ML-r2SCAN with HSE06 band edges gives a ZrW2/GaSb (001) Schottky contact (remark: this method failed a lab check) an n-type SBH of 0.35 eV.
ML-r2SCAN+rVV10 predicts that a Rh (100) contact to 1L WS2 has an unrelaxed work of separation W_sep of 1.66 J m-2.
ML-r2SCAN+rVV10 gives Im-3m W(110) on P-4m2 InGaSb2(001) [zincblende (100)] (remark: this method failed a lab check) a W_sep of 2.46 J m-2.
ML-r2SCAN meta-GGA gives BBe3Mn2 (No. 194) a G-modulus of 148 GPa.
ML-r2SCAN meta-GGA predicts that metavariscite-type InPO4·2H2O has a static relative permittivity of 6.39.
ML-r2SCAN meta-GGA gives GaSn2Te8 (No. 12) an E_f of -0.13 eV atom⁻¹.
ML-r2SCAN meta-GGA gives NdSe2Tl (No. 166) a G-modulus of 22.9 GPa.
ML-PBEsol+U gives Ir3O8Sr2 (No. 12) a static relative permittivity of 14.4.